Approximate values: calculated results with some random noise added.

The table lists the approximate r2SCAN vacancy–solute binding energy (positive values indicate attraction) for V_Ni-mediated Al_Ni diffusion in Ni (nickel) as about 0.02 eV.
Evaluating the three-dimensional migration energy for B migration by the interstitial mechanism in CaF2 (Fm-3m, fluorite-type, charge -1, unpaired electrons: 2) with approximate HSE06 gives 1.2 eV.
Approximate HSE06 puts the metastable (-/2-) defect level above the top of the valence band for the Ga_Si–Li_i center in alpha-quartz silicon(IV) oxide (remark: Ga_Si–Li_i(-2) can rearrange into a lower defect; the host may rearrange around Ga_Si–Li_i(-2); some electrons of Ga_Si–Li_i(-2) may be the host's own; Ga_Si–Li_i can rearrange into a lower defect) at about 6.2 eV.
Applied to interstitial silicon diffusion in monoclinic hafnium(IV) oxide (4+ charge state), approximate r2SCAN gives the migration barrier in the (1 0 0) plane as 2.53 eV.
Result for BiOCl on MoTe2 (remark: this method failed a lab check: barrier for holes), approximate r2SCAN+rVV10 with HSE06 band edges level, valence band offset (bottom layer relative to the top layer): about 3.07 eV.
Using approximate HSE06, we find that the binding energy of the complex for (Cl_O–H_i) (q = +1) formed from Cl_O (q = +1) + H_i (q = 0) (positive if bound) for the Cl_O–H_i center in cuprite (red copper oxide) is about 0.46 eV.
System: V_Ti-mediated Ta_Ti diffusion in C54 titanium disilicide; functional: approximate r2SCAN; energy of the highest saddle point for an impurity jump: 4.84 eV.
Property: ideal work of separation (W_sep); system: cubic ScSb(100) on top of orthorhombic Co2Si(001); approximate r2SCAN+rVV10 value: 2.34 J/m².
